Estimates for ideal, clean interfaces

NaCl-type InTe(111)/cubic ZnS(100) stack by ML-estimated r2SCAN+rVV10 (remark: this method failed a lab check: work of separation) -> work of separation 0.66 J/m²
Al3Sc(111) deposited on PbF2(111) by ML-estimated r2SCAN+rVV10 (remark: this method failed a lab check: a work of adhesion's change between two substrates) -> work of separation 1 J/m²
Au(111) on C-ended W2C(110) (ζ-Fe2N structure) by ML-estimated r2SCAN+rVV10 (remark: this method has passed no lab check, and failed one on pairs that react) -> work of separation 2.29 J/m²
P63/mmc Ta2GaC(0001) on I4/mcm W2B(001) by ML-estimated r2SCAN+rVV10 -> work of separation 5.96 J/m²
P-6m2 MoC(10-10) on C2/c MgGeO3(110) by ML-estimated r2SCAN+rVV10 (remark: this method failed a lab check: work of separation) -> work of separation 0.85 J/m²
D03 Fe3Si(111)/TiSi2(021) (Cmcm) stack by ML-estimated r2SCAN+rVV10 -> work of separation 4.05 J/m²
hexagonal Sr(0001)/cubic PdCu3(110) stack by ML-estimated r2SCAN+rVV10 -> work of separation 2.71 J/m²
P-3m1 Ta2C(01-11) on P42/mnm ZnF2(100) by ML-estimated r2SCAN+rVV10 (remark: this method failed a lab check: work of separation) -> work of separation 1.51 J/m²
cubic ZnTe(110)/tetragonal Ba2CaWO6(001) stack by ML-estimated r2SCAN+rVV10 -> work of separation 0.54 J/m²
CsCl-type HoRh(110)/rhombohedral Al2O3(01-12) stack by ML-estimated r2SCAN+rVV10 (remark: this method failed a lab check: work of separation) -> work of separation 1.97 J/m²
Fm-3m ScS(100) on Pm-3m ScF3(100) by ML-estimated r2SCAN+rVV10 (remark: this method failed a lab check: work of separation) -> work of separation 0.51 J/m²
body-centered cubic Na(100)/CaF2-type NiSi2(110) stack by ML-estimated r2SCAN+rVV10 -> work of separation 1.26 J/m²
Cu3Au-type VIr3(100)/cubic FeNi3(100) stack by ML-estimated r2SCAN+rVV10 -> work of separation 5.72 J/m²
Pnma IrSi(101) on P-6m2 LiPd(10-11) by ML-estimated r2SCAN+rVV10 -> work of separation 2.86 J/m²
hexagonal NiSb(10-10)/cubic FeCo(110) stack by ML-estimated r2SCAN+rVV10 -> work of separation 2.27 J/m²
trigonal CaMg2As2(10-11)/monoclinic TiS3(001) stack by ML-estimated r2SCAN+rVV10 -> work of separation 0.5 J/m²